At the ML-r2SCAN+rVV10 level, K₆Mg₃Si₂Se₁₀ (space group Cm, no. 8) shows a cohesive energy of 3.56 eV/atom.